Learned estimates of DFT results (not simulated directly)

ML-DFT (r2SCAN) run on Ni1 Np1 Pt1 Ru1 (space group Pmmm, #47) finished: volume-specific absorption cross-section σ_abs/V of a small sphere in H₂O (700–1350 nm) = 3.7 μm²/μm³
ML-DFT (r2SCAN) run on Ni1 Zn6 Zr2 (space group Cmcm, #63) finished: Young's modulus (Y) = 125 GPa